ML-r2SCAN predicts that glassy Si-La-Ti-O-N (cation ratio Si:La:Ti = 79:13:8, N/(N+O) = 0.19) (remark: a learned potential made the glass) has an estimated gap with tail states of 2.51 eV.
ML-r²SCAN+D3 predicts that glassy Si42Ge25Se17Te16 (remark: a learned potential made the glass) has an estimated gap without tail states of 1.34 eV.